Estimates, from a fitted model

For each compound: ML-estimated hardness [GPa]; ML-estimated bulk modulus K [gigapascals]; ML-estimated enthalpy of formation [eV per atom]; ML-estimated melting temperature T_m [K]
Pb0.74Ca0.26Te is 0.75 41.2 -0.68 1266
Mg4SnTe3 is 1.38 36.1 -0.82 1291
ordered Al0.25In0.75As is 4.27 63 -0.37 1267
SrBRh3 is 5.2 153 -0.42 1681
tetragonal YAs3 [I4/mmm] is 4.31 69 -0.76 1315
AgPtS4 is 2.28 51 -0.24 1013
Cu1.1Pt0.83Pd0.14Bi0.97S2.1312Se0.8288 is 1.50 59 -0.40 1009
Hf5Fe1.74As1.26 is 9.3 142 -0.56 1985
PdAsCo is 2.41 155 -0.35 1230
cubic Ta0.8Mo0.2C [Fm-3m] is 19.3 338 -0.64 3627
AgCdBiS3 [Cc] is 1.15 45.4 -0.40 990
CaMg(RuO3)2 is 12.1 179 -2.01 1655
Dy2CdSi2 is 5.6 87 -0.71 1806
cubic MgTi4Cu3O12 [Im-3] is 10.1 208 -2.54 1801
CrCoPd is 2.52 171 -0.01 1543
Sc2Fe5BIr is 10.0 168 -0.42 1643